Surrogate-model predictions

Compound, Functional, Remark, Work of separation [J/m²]
film of rhombohedral Ti₈C₅(01-12) on orthorhombic ScGe₂(010), estimated r²SCAN+rVV10, -, 2.75
film of cubic YIr₂(111) on face-centered cubic Pt(110), estimated r²SCAN+rVV10, -, 4.87
film of hexagonal TaSi₂(0001) on orthorhombic SrCaGe(001), estimated r²SCAN+rVV10, this method failed a lab check: work of separation, 1.79
film of orthorhombic YF₃(010) on tetragonal SrHBr(001), estimated r²SCAN+rVV10, -, 0.32